# Learned estimates of DFT results for real and hypothetical materials (not first-principles results)

We ran ML-r²SCAN on Mg3Sn2Ga3 (Cmcm, orthorhombic) and found that its CIE L* is 89.
We ran ML-r²SCAN on Y2Ir4Zn5 (Fmmm, orthorhombic) and found that its CIE L* is 78.
We ran ML-r²SCAN on Nb3VO2In2 (P3m1, trigonal) and found that its CIE L* is 78.
We ran ML-r²SCAN on ZrCu6Al6 (P4/mbm, tetragonal) and found that its CIE L* is 80.
We ran ML-r²SCAN on Y4PCl3 (Cmmm, orthorhombic) and found that its CIE L* is 72.
We ran ML-r²SCAN on InP3 (I4/mmm, tetragonal) and found that its CIE L* is 76.
We ran ML-r²SCAN on SrCa2MgCu (P4/mmm, tetragonal) and found that its CIE L* is 85.
When SrRhCo2 (P4/mmm, tetragonal) is calculated with ML-r²SCAN, the CIE L* is 78.
We ran ML-r²SCAN on ZrRu2 (Cmcm, orthorhombic) and found that its CIE L* is 82.
When Tc2WGe2 (P4/mbm, tetragonal) is calculated with ML-r²SCAN, the CIE L* is 78.
We ran ML-r²SCAN on Sc4TiRu (P4/mmm, tetragonal) and found that its CIE L* is 73.
We ran ML-r²SCAN on Ti4In2CuGe2N8 (P1) and found that its CIE L* is 67.
We ran ML-r²SCAN on SrGePd2In4 (R-3m) and found that its CIE L* is 82.
When V2HfAu (P4/nmm, tetragonal) is calculated with ML-r²SCAN, the CIE L* is 78.
We ran ML-r²SCAN on Ca5In6Cu10Re4 (I4/mmm) and found that its CIE L* is 80.
We ran ML-r²SCAN on ZnZr2InC (P4/mmm, tetragonal) and found that its CIE L* is 76.
We ran ML-r²SCAN on Sr2Ca2Ta10Ni2Rh7 (P2_1/m, monoclinic) and found that its CIE L* is 76.
When BaSr4In2 (R-3m, rhombohedral) is calculated with ML-r²SCAN, the CIE L* is 75.
When Ti4NiRh5 (P4/mmm, tetragonal) is calculated with ML-r²SCAN, the CIE L* is 77.
When ZrNi4Rh (F-43m) is calculated with ML-r²SCAN, the CIE L* is 81.
We ran ML-r²SCAN on SrLa2Ru (R-3m) and found that its CIE L* is 77.
We ran ML-r²SCAN on Au14InZn (P4/mmm) and found that its CIE L* is 85.
When Er3In4Sn2 (Cmm2, orthorhombic) is calculated with ML-r²SCAN, the CIE L* is 82.
When Y6Mg5Al (Cmmm, orthorhombic) is calculated with ML-r²SCAN, the CIE L* is 78.